Machine-learning estimates for real and hypothetical materials

Q: What does ML-r2SCAN+rVV10 give for tetragonal Sr₆Al₂Ga₆TePb (space group P4̄m2)?
A: The estimated band gap is 0.00 eV.

Q: What does ML-r2SCAN+rVV10 give for 2L-ZnCo₂S₄ (remark: this method failed a lab check)?
A: The ideal work of separation is 0.459 J m-2.

Q: What does ML-HSE06 give for Y6Sb2Te3Se (space group Pm)?
A: The estimated band gap is 0.00 eV.

Task: estimate the ML-r2SCAN+rVV10 result for monolayer SnSe2 on NbSe2.
Answer: unrelaxed separation energy per unit area 0.25 J m-2

Task: estimate the ML-r²SCAN result for monoclinic La₈SiGe₃Pd₄O₂₄ (space group P2₁/m).
Answer: average linear thermal expansivity at T = 300 K 7.4 ×10⁻⁶ K⁻¹

Task: estimate the ML-r2SCAN with HSE06 band edges result for Ge_Ga in paraelectric hexagonal YGaO₃ (remark: further charges may be stable).
Answer: ε(+/0) − E_v 4.25 eV

Q: What does ML-G0W0 with spin-orbit coupling give for La3Gd5O12 (space group Pc)?
A: The estimated band gap is 5.62 eV.

Q: What does ML-r²SCAN give for H and N on each other's sites in triclinic C₉H₁₁FN₂O₃ (space group P1̄) (charge: 0)?
A: The energy required to interchange two atoms on nearby lattice sites is 1.37 eV.

Q: What does ML-r²SCAN give for monoclinic Zr₃GeTe₃ (space group P2₁/m)?
A: The modulus of rigidity (G) is 37.4 GPa.

Task: estimate the ML-r²SCAN result for hexagonal NaBaPdH₃ (space group P6₃/mmc).
Answer: effective mass of electrons 0.62 m0

Task: estimate the ML-r²SCAN result for orthorhombic Sr₂AuIn (space group Amm2).
Answer: ΔH_f -0.63 eV per atom

Q: What does ML-r²SCAN give for tetragonal La₂ScAgAs₄Pt₃Pb₄ (space group P4/mmm)?
A: The plasma energy ħω_p is 3.39 eV.

Q: What does ML-r2SCAN+rVV10 with HSE06 band edges give for Na₂O(111) on a HgSe(101̄0) [P6₃mc] substrate, fit 2?
A: The VBO (Na₂O relative to HgSe) is -0.33 eV.

Task: estimate the ML-HSE06 result for triclinic Sr₈Mn₆FeO₂₁ (space group P1).
Answer: estimated band gap 2.42 eV

Q: What does ML-r2SCAN+rVV10 with HSE06 band edges give for Sb(0001) deposited on SnO₂(101), fit 3 (remark: this method failed a lab check)?
A: The E_c − E_F at the interface is -0.11 eV.

Task: estimate the ML-r2SCAN with hybrid band edges result for Nb₀.₉Zr₀.₁O₂.₄₅ deposited on Si (remark: a learned potential made the glass; this method failed a lab check).
Answer: conduction band offset (CBO, Nb₀.₉Zr₀.₁O₂.₄₅ minus Si) 0.22 eV